# A fitted model's guesses

ML-HSE run on monoclinic CaMgCdTe3 (Cc) finished: predicted energy band gap = 2.91 eV
an ML model of a dielectric-dependent hybrid+SOC run on β-Al0.75Ga1.25O3/β-Al1.25Ga0.75O3 on β-Al1.5In0.25Ga0.25O3(010) (remark: this method failed a lab check) finished: conduction-band offset (second layer minus the first layer) = 0.54 eV
ML-HSEsol run on triclinic Tl16In8Al8Se31S (P1) finished: E_form = -0.70 eV per atom
ML-HSE06+SOC run on Ga0.25In0.75As–InP heterointerface, strained to GaAs (001) (remark: this method failed a lab check) finished: valence-band offset (first layer minus the second layer) = 0.56 eV